ML estimates (not simulated directly):

According to ML-r²SCAN, LaSc2Ga6 (P6/mmm) has an abs. cross section per particle volume (small sphere in water, 400–700 nm) of 12.7 μm²/μm³.
At the ML-r²SCAN level, Si₅Ca₄ (P6₃/mcm, no. 193) shows an abs. cross section per particle volume (small sphere in water, 400–700 nm) of 11.5 μm²/μm³.
At the ML-r²SCAN+rVV10 level, LaPdAs (P6₃/mmc, no. 194) shows an abs. cross section per particle volume (small sphere in water, 400–700 nm) of 12.9 μm²/μm³.
At the ML-r²SCAN level, Y₂Mn₅Al₅ (Pmmm, no. 47) shows an abs. cross section per particle volume (small sphere in water, 400–700 nm) of 16.4 μm²/μm³.
At the ML-r²SCAN level, MgCo₄O₆ (Cmcm, no. 63) shows an abs. cross section per particle volume (small sphere in water, 400–700 nm) of 11.8 μm²/μm³.
At the ML-r²SCAN level, CuZr₆In (P4/mmm, no. 123) shows an abs. cross section per particle volume (small sphere in water, 400–700 nm) of 16.4 μm²/μm³.
At the ML-r²SCAN level, Mg₉Sn₂IrPd (Amm2, no. 38) shows an abs. cross section per particle volume (small sphere in water, 400–700 nm) of 13.0 μm²/μm³.
At the ML-r²SCAN level, SrCuNi2Pd2 (P3m1) shows an abs. cross section per particle volume (small sphere in water, 400–700 nm) of 18.5 μm²/μm³.
At the ML-r²SCAN level, Ba₂La₅CoGe₁₄ (I4̄, no. 82) shows an abs. cross section per particle volume (small sphere in water, 400–700 nm) of 13.3 μm²/μm³.
According to ML-r²SCAN, Ba9CuSn2Mo6O27 (Cm) has an abs. cross section per particle volume (small sphere in water, 400–700 nm) of 7.65 μm²/μm³.
According to ML-r²SCAN, Mo₂RhZn (Pmm2, no. 25) has an abs. cross section per particle volume (small sphere in water, 400–700 nm) of 8.63 μm²/μm³.
According to ML-r²SCAN, La₂MgN₂ (I4/mmm, no. 139) has an abs. cross section per particle volume (small sphere in water, 400–700 nm) of 17.5 μm²/μm³.
At the ML-r²SCAN level, La₂NiZnC (P4/mmm, no. 123) shows an abs. cross section per particle volume (small sphere in water, 400–700 nm) of 24.8 μm²/μm³.
At the ML-r²SCAN level, La₃ZnBi₂ (P4/mmm, no. 123) shows an abs. cross section per particle volume (small sphere in water, 400–700 nm) of 14.5 μm²/μm³.
According to ML-r²SCAN, Ba₂Zr₇Ti₇Sn₁₀Pd₅ (P23, no. 195) has an abs. cross section per particle volume (small sphere in water, 400–700 nm) of 13.6 μm²/μm³.
According to ML-r²SCAN+rVV10, BaLaPtAl (P2/m, no. 10) has an abs. cross section per particle volume (small sphere in water, 400–700 nm) of 31.0 μm²/μm³.
According to ML-r²SCAN, Dy₃Al₄₄Ni₆Mo₁₀ (P4/nmm, no. 129) has an abs. cross section per particle volume (small sphere in water, 400–700 nm) of 9.7 μm²/μm³.
According to ML-r²SCAN, CaPd₂Sb₂ (I4/mmm, no. 139) has an abs. cross section per particle volume (small sphere in water, 400–700 nm) of 21.0 μm²/μm³.
According to ML-r²SCAN, Mg₆Ni (P1̄, no. 2) has an abs. cross section per particle volume (small sphere in water, 400–700 nm) of 9.3 μm²/μm³.
According to ML-r²SCAN, Y₄MgZn₈Sb₃ (Fmmm, no. 69) has an abs. cross section per particle volume (small sphere in water, 400–700 nm) of 13.0 μm²/μm³.
According to ML-r²SCAN, Co6Ir42B (Cm) has an abs. cross section per particle volume (small sphere in water, 400–700 nm) of 7.88 μm²/μm³.
According to ML-r²SCAN, Cr₄AuIn₂ (I4/mmm, no. 139) has an abs. cross section per particle volume (small sphere in water, 400–700 nm) of 11.2 μm²/μm³.
According to ML-r²SCAN, LaAgIr₂Al₄ (P4/mmm, no. 123) has an abs. cross section per particle volume (small sphere in water, 400–700 nm) of 22.6 μm²/μm³.
According to ML-r²SCAN, Sr10Y5Ta3Pt6 (P-4m2) has an abs. cross section per particle volume (small sphere in water, 400–700 nm) of 28.2 μm²/μm³.
At the ML-r²SCAN level, Ca2Pd4P3 (I-4m2) shows an abs. cross section per particle volume (small sphere in water, 400–700 nm) of 21.2 μm²/μm³.
At the ML-r²SCAN level, La₂PdTe (P2₁/m, no. 11) shows an abs. cross section per particle volume (small sphere in water, 400–700 nm) of 16.0 μm²/μm³.
At the ML-r²SCAN level, SmScZn2Ga2 (P-3m1) shows an abs. cross section per particle volume (small sphere in water, 400–700 nm) of 15.7 μm²/μm³.
At the ML-r²SCAN level, RuCu3 (Im-3) shows an abs. cross section per particle volume (small sphere in water, 400–700 nm) of 12.0 μm²/μm³.
According to ML-r²SCAN, Ag₄Ga (Cmmm, no. 65) has an abs. cross section per particle volume (small sphere in water, 400–700 nm) of 21.3 μm²/μm³.
According to ML-r²SCAN, Sr₂IrPdGa₆ (R3̄m, no. 166) has an abs. cross section per particle volume (small sphere in water, 400–700 nm) of 14.8 μm²/μm³.
According to ML-r²SCAN, Nb₂FeCo₂IrRh₁₈ (P3m1, no. 156) has an abs. cross section per particle volume (small sphere in water, 400–700 nm) of 7.54 μm²/μm³.
According to ML-r²SCAN, Ir₂SnNb₂ (Amm2, no. 38) has an abs. cross section per particle volume (small sphere in water, 400–700 nm) of 8.39 μm²/μm³.